Estimates for ideal, clean interfaces

estimated r2SCAN+rVV10 predicts that a tetragonal V3B2 (100)/tetragonal TaO2 (101) junction has a work of separation of 3.5 J/m².
estimated r2SCAN+rVV10 predicts that a rhombohedral Bi2Te3 (0001)/tetragonal TlAlF4 (001) junction has a work of separation of 0.2 J/m².
estimated r2SCAN+rVV10 predicts that a tetragonal GeO2 (100)/body-centered cubic Ag3PO4 (110) junction has a work of separation of 0.6 J/m².
estimated r2SCAN+rVV10 predicts that a 1T-PtTe2 (0001)/ε-Ni3N (0001) junction has a work of separation of 2.1 J/m².